Estimates, from a fitted model

Columns: ML-estimated hardness [gigapascals]; ML-estimated thermal conductivity λ [W/(m K)]; ML-estimated Debye temperature Θ_D [kelvin]; ML-estimated melting temperature [K]
yttrium iridium selenide (YIr3Se) is 5.9 8.5 240 1920
HfZrTaTiVC5 is 28.3 14.8 600 2996
yttrium tin sulfide (Y2Sn2S7) is 3.20 1.07 300 1340
MgMnMo3O8 [P63mc] is 8.2 4.61 480 1572
sodium samarium beryllium sulfide (NaSmBeS3) [Pnma] is 2.77 1.66 310 1459
SiRh2O4F2 is 11.7 6.4 460 1360
dysprosium thallium sulfide (DyTl9S6) is 0.66 0.51 120 897
Mn-Fe-Cu-Pd compound MnFeCuPd is 3.10 31.3 310 1344
scandium platinum silicide (Sc2Pt3Si) is 8.1 14.6 310 1960
Si0.97Sn0.03 is 9.2 39.6 580 1477
Co-Fe-Ag-Ir compound CoFeAgIr is 2.34 36.0 270 1466
TbP1.2B4.8 is 17.7 23.5 730 2513
barium praseodymium gold oxide (BaPr2Au2O7) is 5.9 1.93 300 1706
Ta0.83W0.17C is 16.8 31.1 580 3667
Ni3Ho4O9 [R3] is 8.2 2.77 380 2080
NbAg3Se4 is 1.40 0.99 160 1089
yttrium manganese gallium oxide (Y3Mn3Ga5O18) is 11.7 3.00 540 1769
lutetium boride (LuB6) is 25.0 42.4 590 2598
Sr-Ga compound SrGa is 1.63 11.3 230 1105
Ti-Ga compound TiGa is 4.24 29.7 450 1736
RhNO3 is 5.0 8.3 340 792
CaNdCuS3 is 2.90 1.49 310 1521
yttrium selenide (Y2Se3) is 2.75 2.59 250 1883
CeSi2IrCl4 [P4/mmm] is 2.74 1.78 210 980